Throughout this document, values are a machine-learned model's estimates of what the named functional would produce, not calculations or measurements. Some random noise has been added.

For the dopant segregation energy (best interface site relative to the semiconductor interior, negative if the interface is preferred) for one Cl atom in an interstitial position at the boundary between Si(110) and a film of Al (remark: an idealized interface), the ML-estimated r2SCAN value is -4.2 eV.
The segregation energy (energy change on moving the dopant from inside the semiconductor to its most stable interface site) that ML-estimated r2SCAN assigns to an interstitial Hf atom at the HfGe/Si(110) interface (remark: an idealized interface) is -3.3 eV.
Applied to P substituting for Ge located at the Ge(001)/Y3Si5 (AlB2 type with ordered vacancies) boundary (remark: an idealized interface), ML-estimated r2SCAN gives the segregation energy (negative when the best interface site is more stable than a site inside the semiconductor) as about -1.7 eV.
Going by ML-estimated r2SCAN, the segregation energy (negative when the best interface site is more stable than a site inside the semiconductor) for interstitial Li at the plane of contact between NbPt2 and Si(110) (remark: an idealized interface) should be -1.17 eV.
